According to ML-r²SCAN, cubic ScAuGe (space group F-43m, No. 216) has an electron effective mass m* of 0.66 m0. At the ML-r²SCAN level, GaZnF5 (space group P-4b2) shows an electron effective mass m* of 0.47 m0. According to ML-r2SCAN+rVV10, tetragonal K2MoO2S2 (space group I-4, No. 82) has an electron effective mass m* of 1.55 m0. According to ML-r2SCAN+U, triclinic SrCaZr2Ge2O9 (space group P-1, No. 2) has an electron effective mass m* of 1.19 m0. According to ML-r2SCAN+rVV10, monoclinic SiH8Pb7SeS7 (space group Pc, No. 7) has an electron effective mass m* of 0.47 m0. According to ML-r²SCAN, tetragonal NaPaOS2 (space group P4/mmm, No. 123) has an electron effective mass m* of 3.5 m0. At the ML-r2SCAN+rVV10 level, monoclinic Na3CeAs2Se6 (space group C2/m, No. 12) shows an electron effective mass m* of 0.94 m0. At the ML-r2SCAN+U level, NaYO2 (space group R-3m) shows an electron effective mass m* of 0.63 m0.